Surrogate-model predictions

Formula	Symmetry	System	Functional	Result
theta-Al2O3	C2/m	Ca_Al-Li_Al complex	ML-estimated HSE06	charge-conserving binding energy for Ca_Al(-1) + Li_Al(0) → Ca_Al–Li_Al(-1) 0.85 eV
monoclinic ZrO2	-	nearest-neighbor pair of an extra, interstitial Mn atom and La on the Zr site	ML-estimated HSE06	binding energy (positive if they attract) (La_Zr(-1) + Mn_i(0) → La_Zr–Mn_i(-1)) 0.25 eV
zinc-blende ZnSe	-	Y_Zn-Zn_i complex	surrogate HSE06	binding energy of the +1 complex 0.34 eV
polar orthorhombic HfO2	-	oxygen replacing a hafnium atom paired with a lithium atom at an interstitial site	ML-estimated HSE06	charge-neutral pair binding energy 3.76 eV
c-Si	-	complex of O at an interstitial site and the Ti_Si substitutional defect at nearest-neighbour separation	surrogate HSE06	binding energy for all-neutral constituents 0.36 eV
3C-SiC	-	complex of substitutional Sc on the C sublattice and a H interstitial	surrogate HSE06	binding energy (positive if they attract) (between neutral defects) 2.6 eV
Hf0.5Zr0.5O2 in hafnia's polar orthorhombic form, with Hf and Zr in alternate (001) planes	-	complex of titanium replacing a hafnium atom and zinc replacing a zirconium atom	surrogate HSE06	energy released by the reaction Ti_Hf(0) + Zn_Zr(+1) → Ti_Hf–Zn_Zr(+1) 0.43 eV
wurtzite GaN	-	1NN complex of the H_i defect with a single Be interstitial	ML-HSE06	pair binding energy (Be_i(+2) + H_i(+1) → Be_i–H_i(+3)) -0.73 eV
zinc-blende InP	F-43m	Mn_i defect directly beside an interstitial F atom	ML-estimated HSE06	reaction energy gain for F_i(-1) + Mn_i(+1) → F_i–Mn_i(0) 0.72 eV
wurtzite ZnO	-	Be on the Zn site paired with a Nb_Zn substitution	ML-predicted HSE06	binding energy at E_F = the valence band's top 0.08 eV
zinc-blende GaAs	-	N on As's site next to Y on Ga's site	ML-HSE06	binding energy (positive if they attract) (Fermi level at mid-gap) 0.69 eV
β-Ga2O3	-	B in place of one Ga atom next to Fe in place of one Ga atom	ML-estimated HSE06	pair binding energy at total charge +2 -0.01 eV